Learned estimates of DFT results (not calculations).

Calculations on the (100) facet of orthorhombic CaGa$_{2}$Ge$_{2}$Lu$_{2}$S$_{4}$Sr [Pma2, orthorhombic] with ML-r2SCAN yield a surface energy σ of 0.67 J/m^2.
Calculations on the (001) facet of monoclinic C$_{3}$CrFeNb$_{2}$ [Cm, monoclinic] with ML-r2SCAN yield a surface energy σ of 1.88 J/m^2.